Formula & Space group & Method & Result \\
\hline
Pbca ZnAs(010) on Pnma LaFeO3(110) & - & ML-r2SCAN+rVV10 & interfacial dipole shift 1.1 eV \\
Ca1 Cu3 Ga2 & P4/nmm, no. 129 & ML-r2SCAN & reflectance at a wavelength of 550 nm 68 % \\